| compound | theory | d_min (film–substrate) [Å] |
|---|---|---|
| Ga2AsP(100) (P-4m2) [zincblende (110)] on a CaZnF4(001) (I4_1/a) substrate | ML-r2SCAN+rVV10 | 1.97 |
| Im-3m Nb(110) on P42/mnm MoO2(101) | ML-r2SCAN+rVV10 | 2.03 |
| P4/mcc NbTe4(100) on P63/mmc BN(0001) | ML-r2SCAN+rVV10 | 3.52 |
| FeCo(110) (Pm-3m) on a KO(110) (Cmce) substrate | ML-r2SCAN+rVV10 | 1.92 |